Crystal, Symmetry, Theory, Elastic constant (C66) [GPa]
SnIn5O12, P-1, ML-r2SCAN+U+rVV10, 57.3
Mg2Ta6O15(SeO3)2, C2/m, ML-r2SCAN, 61.9
Sm2H6N6O2, Cc, ML-r2SCAN+rVV10, 27.6
CuAuGa₂O₄, No. 121, ML-r2SCAN, 50.1
Y₂CoMgB₂N₂, No. 115, ML-r2SCAN, 132.2
Ca₂ZrMn₄Ge₃, No. 115, ML-r2SCAN, 49.8
SrNbSi₃, No. 107, ML-r2SCAN, 61.5
CoPO₃, No. 14, ML-r2SCAN, 45.9
MgMnGeO4, P1, ML-r2SCAN+U, 48.1
PdCu₄Al₅, No. 123, ML-r2SCAN, 95.8
Ba6Pd2Ga, C2/m, ML-r2SCAN+rVV10, 5.3
Si₂SbPd₆F₈, No. 131, ML-r2SCAN, 19.9
Ca₂RhY₈, No. 123, ML-r2SCAN, 22.7
Rb₃SmSb₂, No. 49, ML-r2SCAN+rVV10, 5.7
HfAsI, No. 59, ML-r2SCAN+rVV10, 46.4
Ba₂Pt₂Sn, No. 15, ML-r2SCAN, 25.6
V₄FeIr₃, No. 139, ML-r2SCAN, 119.8
Y₅ZrIn₆, No. 71, ML-r2SCAN, 48.9
ScPd2Al10, Fmmm, ML-r2SCAN, 48.6
Zr₁₂AlZn₂Ir₃, No. 2, ML-r2SCAN, 45.3
Sn₃NiZn₃, No. 12, ML-r2SCAN, 31.5
YSc3O6, P21/m, ML-r2SCAN, 85.5
TcNi10Pt3O20, Pmmm, ML-r2SCAN+U, 80.3
ScZr₁₁N₁₆, No. 127, ML-r2SCAN, 131.6
Zn₂AlPO₆, No. 15, ML-r2SCAN, 50.3
AgMnO₄ (silver permanganate), No. 14, ML-r2SCAN, 15.1
MnSnO2F, Pm, ML-r2SCAN, 42.0
SrErIn2, P4/mmm, ML-r2SCAN, 41.9
La₁₂MoC₂N₄F₅, No. 12, ML-r2SCAN, 43.6
SrScCd₃O₇, No. 128, ML-r2SCAN, 36.7
Mg₂MnP, No. 38, ML-r2SCAN, 44.2
HgGeSe, P21/m, ML-r2SCAN+rVV10, 11.8